These calculated values have been blurred a little, so none is exact

monoclinic HfO2, complex of a W_Hf substitution and a V_Hf vacancy | approximate HSE06 (remark: W_Hf–v_Hf can rearrange into a lower defect) | depth of the -2/-3 level below the CBM: 1.97 eV
wurtzite GaN (space group P63mc), nearest-neighbor pair of a C_N substitution and B at a Ga site | approximate HSE06 | binding energy associated with B_Ga(0) + C_N(-1) → B_Ga–C_N(-1): 0.47 eV
Pt, Mg_Pt bound to a nearest-neighbour Pt vacancy, fcc | approximate r2SCAN | migration barrier (in all three dimensions): 1.14 eV
Hf0.5Zr0.5O2 in hafnia's polar orthorhombic form, with Hf and Zr in alternate (001) planes, Sr_Hf-Ta_Hf pair | approximate HSE06 (remark: some electrons of Sr_Hf–Ta_Hf(-5) may be the host's own; Sr_Hf–Ta_Hf(-5) may not be converged) | (-3/-5) level measured from the valence band maximum: 5.58 eV
zinc-blende GaAs, Mg_Ga-Si_As pair | approximate HSE06 | complex binding energy, Mg_Ga(-1) + Si_As(-1) + 2 h⁺ → Mg_Ga–Si_As(0): 0.2 eV
α-quartz SiO2, K in interstitial configuration with charge +1 | approximate HSE06 | migration energy (along [0 0 1]): 0.65 eV
diamond cubic Si (space group Fd-3m), substitutional Pt on the Si site next to Sn on the Si sublattice | approximate HSE06 | charge-conserving binding energy for Pt_Si(-1) + Sn_Si(0) → Pt_Si–Sn_Si(-1): -0.46 eV
Ru (space group P63/mmc), Mo hopping via vacancies, hcp, on Ru's site, paired with a vacancy of Ru | approximate r2SCAN | migration barrier (in all three dimensions): 2.12 eV
Si2N2O (space group Cmc21), O replacing a N atom beside B replacing a Si atom | approximate HSE06 | binding energy evaluated at mid-gap: 2.48 eV
4H-SiC, Al_Si-V_C complex | approximate HSE06 | binding energy (positive if they attract) (Al_Si(-1) + v_C(-1) → Al_Si–v_C(-2)): 0.06 eV
monoclinic ZrO2, N on O's site next to Ti on Zr's site | approximate HSE06 | binding energy (positive if they attract) (N_O(-1) + Ti_Zr(0) → N_O–Ti_Zr(-1)): -0.2 eV
diamond-cubic Ge (space group Fd-3m), Ga_Ge substitution next to Si on the Ge site | approximate HSE06 | neutral-state association energy: 0.15 eV
MgO, diffusing Zr interstitials with charge +4, rock-salt | approximate r2SCAN (remark: 1 of the search's elastic bands or relaxations gave no result, which could hide a lower path; r2SCAN's barrier changed by -0.43 eV from the smaller supercell to the larger, so it may not be converged in the cell's size) | migration barrier (in all three dimensions): 4.41 eV
2H-AlN, Mg on Al's site next to Mg on Al's site | approximate HSE06 | energy released by the reaction Mg_Al(0) + Mg_Al(0) + h⁺ → Mg_Al–Mg_Al(+1): -0.26 eV
alpha-Al2O3, Mg at an Al site beside substitutional Mg on the Al sublattice | approximate HSE06 | ε(+1/0) − E_V: -0.06 eV
CaF2 (space group Fm-3m), Pt in interstitial configuration [+2], fluorite-type | approximate r2SCAN | activation energy for migration (in all three dimensions): 1.83 eV